According to ML-HSEsol, Zn3AsCl3 (space group #6) has a total (electronic + ionic) dielectric constant of 7.3.
According to ML-r2SCAN meta-GGA, Ni47P16As (space group I4/mmm) has a formation energy of -0.43 eV per atom.
According to ML-r2SCAN meta-GGA, the PdSi/InAs (001) interface has an interface energy of 0.67 J m-2.
According to ML-HSE06 on a learned potential's paths, Vac(Ca) migration in Ca4EuS(AcS3)3 (space group #8) (ion charge: 2, path: the easiest) has a migration energy ΔE_m of 0.93 eV.